Estimates from a network trained on simulations for possibly hypothetical materials

Ba2LaIn2Au3 (P21/m) by ML-DFT-r2SCAN -> plasma energy 2.66 eV
InSb channel with a La<sub>2</sub>O<sub>3</sub> dielectric by ML-r2SCAN with hybrid band edges (remark: a learned potential made the glass; this method failed a lab check) -> electron tunneling barrier 3.17 eV